Estimates, from a fitted model

For each compound: ML-estimated energy gap [electron volts]; ML-estimated thermal conductivity [W/(cm K)]; ML-estimated incompressibility [GPa]; ML-estimated Debye temperature [kelvin]; ML-estimated enthalpy of formation [eV/at.]
Nd₁.₉₄Eu₀.₀₆Te₃MoO₁₂, 3.2 0.0121 66 304 -2.2
ErV6S8, 0.06 0.0295 100 399 -1.3
K₂CdCl₄, 5.1 0.0117 19 197 -1.9
Ca₂AsScO₆, 4.0 0.0429 160 634 -3.0
Hg4As2Br3, 1.6 0.00477 27 126 -0.37
SrMgBiF, 1.0 0.0217 46 250 -2.0
InGa₃.₈₈B₀.₁₂N₅, 2.7 0.185 180 558 -0.57
LiMgAs₀.₉P₀.₁, 1.5 0.053 47 442 -0.8
Rb₂Dy₂Ge₃O₁₀, 4.9 0.0223 78 371 -2.6
Cd₀.₄₂Hg₀.₅₈Te, 0.36 0.0100 40 143 -0.31
Tl2GeO3, 2.8 0.0151 29 177 -1.3
Fm-3m K2GeBr6, 2.5 0.0062 15 144 -1.3
YCo0.8Fe0.2O3, 1.4 0.0347 190 503 -2.7
H₆PdC₄S₆, 2.4 0.0267 10 211 0.04
K₃Nb₂PSe₁₁, 1.6 0.0077 18 167 -0.8
CsGaP₂O₇, 6.3 0.0190 50 390 -2.5
Nb3O7, 3.3 0.0353 130 427 -2.8
Ho0.995Ce0.005TaO4, 5.2 0.0289 180 412 -3.6
Zr₀.₇₅Ti₀.₂₅O₃, 3.6 0.0363 140 515 -2.8
BaAl₀.₈₈Fe₀.₁₂BO₃F₂, 3.5 0.0349 77 415 -3.4
InSb₀.₀₂As₀.₉₈, 0.37 0.145 58 244 -0.29
Tl₀.₈In₀.₉Sn₀.₁Se₂, 1.7 0.00463 24 151 -0.56
Li3Fe3V4O16, 1.8 0.0361 80 506 -2.2
BaCuAs₀.₄P₁.₆O₇, 3.1 0.0220 59 377 -2.4